Calculated results with some random noise added

HfO2 (Pca21), H atom at an interstitial site beside a H atom at an interstitial site | approximate HSE06 | pair binding energy (H_i(-1) + H_i(+1) → H_i–H_i(0)): 0.18 eV